Rough figures, taken from calculations and perturbed at random

At the approximate HSE06 level, the Y_Al substitutional defect as a nearest neighbour of the Hf_Al substitutional defect in sapphire (Al2O3) (remark: some electrons of Hf_Al–Y_Al(-3) may be the host's own; some electrons of Hf_Al(-2) may be the host's own) shows a fixed-charge binding energy (q = -3) of 1.51 eV.
At the approximate HSE06 level, a complex of a B atom occupying a Ga site and Se in place of one As atom in zinc-blende GaAs (F-43m) shows a binding energy with pair and constituents neutral of -0.45 eV.